Estimates from a network trained on simulations for possibly hypothetical materials

Compound  Symmetry  Case  Method  Result
NaSr2Cd2Sb3  No. 2  temperature: 300  ML-r²SCAN+rVV10  mean lattice thermal conductivity with one isotope of each element at 300 K by the Boltzmann equation in r2SCAN 1.0 W/(m K)
CuFe2(VO4)2  P-1  at 300 K  ML-r²SCAN+U  isotopically pure lattice thermal conductivity 5 W/(m K)
Ca2SnTe4  Pnma  -  ML-r²SCAN+rVV10  mean lattice thermal conductivity with one isotope of each element at 300 K by the Boltzmann equation in r2SCAN 1.4 W/(m K)
CaZnOTe  No. 160  temperature: 300  ML-r²SCAN  mean lattice thermal conductivity with one isotope of each element at 300 K by the Boltzmann equation in r2SCAN 6 W/(m K)
Na2LiMn2Cu2Si4O14  No. 12  absolute temperature 300 K  ML-r²SCAN+U  isotopically pure lattice thermal conductivity 2.9 W/(m K)
MgZnB2Sb2S8  P1  at 300 K  ML-r²SCAN+rVV10  isotopically pure lattice thermal conductivity 1.6 W/(m K)
CuMg15O16  No. 139  absolute temperature 300 K  ML-r²SCAN+U+rVV10  isotopically pure lattice thermal conductivity 24 W/(m K)
ZnSiN2  No. 33  -  ML-r²SCAN  mean lattice thermal conductivity with one isotope of each element at 300 K by the Boltzmann equation in r2SCAN 56 W/(m K)
HfZr3Te4O16  No. 48  absolute temperature 300 K  ML-r²SCAN+U  isotopically pure lattice thermal conductivity 1.9 W/(m K)
Li2MgCdAs2  No. 115  -  ML-r²SCAN  mean lattice thermal conductivity with one isotope of each element at 300 K by the Boltzmann equation in r2SCAN 4 W/(m K)
KBaAsUO7  No. 74  temperature: 300  ML-r²SCAN  mean lattice thermal conductivity with one isotope of each element at 300 K by the Boltzmann equation in r2SCAN 1.7 W/(m K)
In8GeSe10  No. 2  -  ML-r²SCAN+rVV10  mean lattice thermal conductivity with one isotope of each element at 300 K by the Boltzmann equation in r2SCAN 1.1 W/(m K)